| formula | symmetry | theory | result |
|---|---|---|---|
| Sr3In4As8Au3 | Fm-3m | ML-DFT (r2SCAN) | shear modulus 24 GPa |
| CaPtO₃ | Cmcm | ML-DFT (r2SCAN) | hole mass 2.5 m_e |